Machine-learning estimates for possibly hypothetical materials (not simulated directly):

With ML-r²SCAN, we obtain for Y2PtAs2 in No. 186 an interband ε2 (3 eV) of 11.

With ML-r²SCAN, we obtain for Mg3Zn2Al in Cmmm an absorption of a small sphere in water (700 to 1350 nm) of 1.2 μm²/μm³.

With ML-r²SCAN, we obtain for In4Cu3Sn2Pd27 in P4 a highest plasma frequency of 3.9 eV.

Calculations on Y2TiCu3 in No. 148 with ML-r²SCAN yield a Poisson ratio of 0.34.

Calculations on ScCoSeO6 in No. 9 (evaluated at temperature T = 300 K) with ML-r²SCAN+U yield a frequency below which heat is carried (90%) of 225 cm-1.

Calculations on glassy Si0.59Mg0.41OxNy (N/(N+O) = 0.36) with ML-r²SCAN+rVV10 (remark: a learned potential made the glass) yield a mean bond length of 1.86 Å.

Calculations on Si20BC18N in No. 25 (evaluated at temperature T = 300 K) with ML-r²SCAN yield a lattice thermal conductivity in 100 nm grains of 53 W/(m K).

Calculations on K4Rb2Ti3S3O6 in No. 10 with ML-r²SCAN shifted to the HSE06 gap yield an onset of direct absorption at 10 per μm of 4.3 eV.